Surrogate-model predictions for possibly hypothetical materials (not calculations):

Ga3Bi3SbAsO14 (space group P3) by ML-r2SCAN -> bulk modulus −V(∂P/∂V) 117 GPa
monoclinic Ca5 Mn1 Nb1 O12 V1 (space group P2_1, #4) by ML-r2SCAN -> refractive index (RI) 2.3
hexagonal Al3 Ni2 Zn3 (space group P-62m, #189) by ML-r2SCAN -> unscreened plasma energy of the conduction electrons 5.7 eV
monoclinic La3 O6 Ti1 (space group P2_1/c, #14) by ML-r2SCAN+U shifted to the HSE06 gap -> theoretical maximum power conversion efficiency of a 0.5 μm thick solar cell from direct absorption 11 %